Al2Mn2Co15 in P31m by ML-r²SCAN → resistivity times mean free path along best axis 11 ×10⁻¹⁶ Ω m²
ClW3B4 in Pmm2 by ML-r²SCAN → resistivity times mean free path along best axis 10 ×10⁻¹⁶ Ω m²
ordered MgW0.75Mo0.25 in Pmmm by ML-r²SCAN → resistivity times mean free path along best axis 10 ×10⁻¹⁶ Ω m²
Zr6Ga2Ge in P-62m by ML-r²SCAN → resistivity times mean free path along best axis 9 ×10⁻¹⁶ Ω m²
Zn2Ir3In2 in R-3m by ML-r²SCAN → resistivity times mean free path along best axis 11 ×10⁻¹⁶ Ω m²
Ca2MgAl2 in Immm by ML-r²SCAN → resistivity times mean free path along best axis 13 ×10⁻¹⁶ Ω m²
Mg4PdCu5 in C2/m by ML-r²SCAN → resistivity times mean free path along best axis 9 ×10⁻¹⁶ Ω m²
Mn2CrSe6 in P-31m by ML-r2SCAN+rVV10 → resistivity times mean free path along best axis 33 ×10⁻¹⁶ Ω m²
WCo4Rh in P4/mmm by ML-r²SCAN → resistivity times mean free path along best axis 7 ×10⁻¹⁶ Ω m²
ScCu3Al2 in P6/mmm by ML-r²SCAN → resistivity times mean free path along best axis 10 ×10⁻¹⁶ Ω m²
Ba2Mg4AuGe3 in P-4m2 by ML-r²SCAN → resistivity times mean free path along best axis 22 ×10⁻¹⁶ Ω m²
Pd7ZnBi2P2 in I4/mmm by ML-r²SCAN → resistivity times mean free path along best axis 12 ×10⁻¹⁶ Ω m²
VRh6Cu in P4/mmm by ML-r²SCAN → resistivity times mean free path along best axis 6.8 ×10⁻¹⁶ Ω m²
Cs3LuNi10Sb2 in P21 by ML-r²SCAN → resistivity times mean free path along best axis 24 ×10⁻¹⁶ Ω m²
Sc4AuCS in Cmcm by ML-r²SCAN → resistivity times mean free path along best axis 22 ×10⁻¹⁶ Ω m²
RaLa2As3 in P-3m1 by ML-r2SCAN+rVV10 → resistivity times mean free path along best axis 22 ×10⁻¹⁶ Ω m²
Y2PtCuAu4 in Amm2 by ML-r²SCAN → resistivity times mean free path along best axis 14 ×10⁻¹⁶ Ω m²
La3IrGa3 in C2/m by ML-r²SCAN → resistivity times mean free path along best axis 19 ×10⁻¹⁶ Ω m²
SrCuZn2 in Cmcm by ML-r²SCAN → resistivity times mean free path along best axis 11 ×10⁻¹⁶ Ω m²
Zr12ZnPt4O3 in Cmmm by ML-r²SCAN → resistivity times mean free path along best axis 16 ×10⁻¹⁶ Ω m²
HfTb3Sb2 in I4mm by ML-r²SCAN → resistivity times mean free path along best axis 16 ×10⁻¹⁶ Ω m²
Ca2AsRh3S2 in P-3 by ML-r²SCAN → resistivity times mean free path along best axis 19 ×10⁻¹⁶ Ω m²
LaThBiTe in P4/nmm by ML-r²SCAN → resistivity times mean free path along best axis 18 ×10⁻¹⁶ Ω m²
Nb2WGa2 in P4/mbm by ML-r²SCAN → resistivity times mean free path along best axis 26 ×10⁻¹⁶ Ω m²